ML-r²SCAN+rVV10 predicts that BaSrAg2P2 (space group P-3m1) (at 300 K) has a frequency below which heat is carried (90%) of 113 cm-1.
ML-r²SCAN+U predicts that SrMn₂As₄O₁₄ (space group P1̄) (at 300 K) has a frequency below which heat is carried (90%) of 284 cm-1.
ML-r²SCAN+rVV10 gives Cd₂HgMgS₄ (space group I4̄2m) (at 300 K) a frequency below which heat is carried (90%) of 101 cm-1.
ML-r²SCAN+rVV10 predicts that Bi₂Mg₄FrSb (space group P2₁) (at 300 K) has a frequency below which heat is carried (90%) of 89 cm-1.
ML-r²SCAN gives CuSr₂CaF₈ (space group P1̄) (at 300 K) a frequency below which heat is carried (90%) of 201 cm-1.
ML-r²SCAN+rVV10 gives Sr3Te2Se (space group Immm) (at 300 K) a frequency below which heat is carried (90%) of 99 cm-1.
ML-r²SCAN predicts that CoBS₃ (space group Pnma) (at 300 K) has a frequency below which heat is carried (90%) of 186 cm-1.
ML-r²SCAN predicts that P₄TiSe₄ (space group I4̄2m) (at 300 K) has a frequency below which heat is carried (90%) of 131 cm-1.
ML-r²SCAN gives TaCu₃Te₂S₂ (space group Cmm2) (at 300 K) a frequency below which heat is carried (90%) of 61.4 cm-1.
ML-r²SCAN+rVV10 predicts that SnTl₂Br₆ (space group Fm3̄m) (at 300 K) has a frequency below which heat is carried (90%) of 118 cm-1.
ML-r²SCAN+U gives YMnS₂O₆At (space group P1̄) (at 300 K) a frequency below which heat is carried (90%) of 163 cm-1.
ML-r²SCAN predicts that OsY₂CaO₆ (space group P2₁/c) (at 300 K) has a frequency below which heat is carried (90%) of 180 cm-1.
ML-r²SCAN gives Sr2NdAlO5 (space group P21) (at 300 K) a frequency below which heat is carried (90%) of 373 cm-1.
ML-r²SCAN predicts that MnSbO₄ (space group I4₁md) (at 300 K) has a frequency below which heat is carried (90%) of 224 cm-1.
ML-r²SCAN predicts that CdK₂Si (space group Cmcm) (at 300 K) has a frequency below which heat is carried (90%) of 102 cm-1.
ML-r²SCAN+U predicts that IrCo₂Sr₃O₉ (space group P2₁) (at 300 K) has a frequency below which heat is carried (90%) of 210 cm-1.
ML-r²SCAN gives In₂Tl₂HfSi₃O₁₂ (space group P2₁/m) (at 300 K) a frequency below which heat is carried (90%) of 340 cm-1.
ML-r²SCAN+rVV10 predicts that CaSrAg2P2 (space group P-3m1) (at 300 K) has a frequency below which heat is carried (90%) of 138 cm-1.
ML-r²SCAN+rVV10 predicts that silver gallium selenide (space group C2/m) (at 300 K) has a frequency below which heat is carried (90%) of 135 cm-1.
ML-r²SCAN gives MoAs₂O₈ (space group C2/c) (at 300 K) a frequency below which heat is carried (90%) of 225 cm-1.
ML-r²SCAN+rVV10 predicts that Y₂SrSe₄ (space group I4̄2d) (at 300 K) has a frequency below which heat is carried (90%) of 142 cm-1.
ML-r²SCAN predicts that sodium lanthanum oxide (space group P2₁/c) (at 300 K) has a frequency below which heat is carried (90%) of 220 cm-1.
ML-r²SCAN gives AlSbSe₃ (space group Pnma) (at 300 K) a frequency below which heat is carried (90%) of 119 cm-1.
ML-r²SCAN predicts that Li2MgSi (space group P-43m) (at 300 K) has a frequency below which heat is carried (90%) of 211 cm-1.